Estimates for ideal, clean interfaces

P212121 KAs(001) on Fm-3m KCl(110) / estimated r2SCAN+rVV10 / W_sep 0.47 J m-2
Cd (0001)/Cu2O (111) stack / estimated r2SCAN+rVV10 (remark: this method failed a lab check: a work of adhesion's change between two substrates) / W_sep 1.23 J m-2
Cu2CdGeTe4 (110) with a RbHoS2 (10-14) overlayer / estimated r2SCAN+rVV10 / W_sep 0.51 J m-2
HfW2 (111) with a V6Si5 (110) overlayer / estimated r2SCAN+rVV10 / W_sep 5.2 J m-2
Fm-3m PaN(111) on Fm-3m Mg2Sn(111) / estimated r2SCAN+rVV10 (remark: this method failed a lab check: work of separation) / W_sep 1.69 J m-2
BaNbO3 (100) with a ZrSiSe (001) overlayer / estimated r2SCAN+rVV10 / W_sep 1.15 J m-2
CoSi (111) with a Pd (111) overlayer / estimated r2SCAN+rVV10 / W_sep 4.02 J m-2
NbGa3 (001) with a body-centered cubic W (110) overlayer / estimated r2SCAN+rVV10 / W_sep 5 J m-2
NaInSe2 (01-12) with an Ag3Sn (001) overlayer / estimated r2SCAN+rVV10 (remark: this method failed a lab check: work of separation) / W_sep 0.53 J m-2
Pnnm CrB4(101) on I41/a SrWO4(001) / estimated r2SCAN+rVV10 (remark: this method failed a lab check: work of separation) / W_sep 1.03 J m-2
Tm2O2S (0001) with a TaSb2 (10-1) overlayer / estimated r2SCAN+rVV10 (remark: this method failed a lab check: work of separation) / W_sep 0.65 J m-2
R-3m PdCoO2(01-12) on Fm-3m ThSe(100) / estimated r2SCAN+rVV10 / W_sep 2.83 J m-2
Te (10-10) with a Ba2Nb5O9 (001) overlayer / estimated r2SCAN+rVV10 (remark: this method failed a lab check: work of separation) / W_sep 0.94 J m-2
Al5C3N (0001) with a TbAs (100) overlayer / estimated r2SCAN+rVV10 (remark: this method failed a lab check: work of separation) / W_sep 0.73 J m-2
Pm-3m HfRu(110) on F-43m ScPtSb(110) / estimated r2SCAN+rVV10 (remark: this method failed a lab check: work of separation) / W_sep 3.54 J m-2
I4/mcm Mo2B(001) on P4/mmm FePt(100) / estimated r2SCAN+rVV10 / W_sep 5.16 J m-2